Compound & Space group & Method & low-frequency dielectric constant \\
\hline
gold aluminum sulfide AuAlS2 & No. 194 & ML-HSE06+D3 & 9 \\
manganese mercury platinum fluoride MnHg3Pt3F20 & No. 2 & ML-r2SCAN and HSE06 & 6.1 \\
Ag2BaSn2Te4 & R-3m & ML-r2SCAN+rVV10 & 83 \\
thallium tin triiodide & No. 62 & ML-r2SCAN and r2SCAN+rVV10 & 32 \\
cesium strontium nickel sulfide Cs3SrNi2S6 & No. 92 & ML-r2SCAN and r2SCAN+rVV10 & 9 \\
CaMn2SnO6 & P21 & ML-r2SCAN+U and HSE06 & 16 \\
LiN3O8 & No. 143 & ML-DFT-r2SCAN & 4.6 \\
cesium lithium nickel hydride Cs2Li3NiH11 & No. 119 & ML-DFT-r2SCAN & 9 \\
Cu2Be4Ca2Sr4TeSe11 & No. 15 & ML-r2SCAN and r2SCAN+rVV10 & 14 \\
K2GeO2S & No. 12 & ML-DFT-r2SCAN & 7 \\
CdMgTeSe & No. 160 & ML-DFT-r2SCAN & 9 \\
actinium tantalum oxide AcTaO4 & No. 36 & ML-DFT-r2SCAN & 54 \\